Predictions of a model fitted to DFT (not simulated directly)

| compound | space group | functional | remark | result |
|---|---|---|---|---|
| Al₂₁.₁Si₈.₂Mg₆.₆Ti₃.₁O₆₀.₉ glass | - | an ML model of a learned potential | - | ρ 2.78 g/cm3 |
| germanium-phosphorus-tellurium-oxygen glass (23 at.% Ge, 7 at.% P, 64 at.% Te and 6 at.% O) | - | ML-r²SCAN+rVV10 | a learned potential made the glass | ΔEf 0.01 eV atom⁻¹ |
| rhombohedral Sc₂Si₃MoO₁₂ | R-3, No. 148 | ML-HSE06 | - | estimated band-gap energy 3.68 eV |
| AuPb₂ on top of diamond (111) | - | ML-r²SCAN with HSE06 band edges | this method failed a lab check | electron injection barrier 4.00 eV |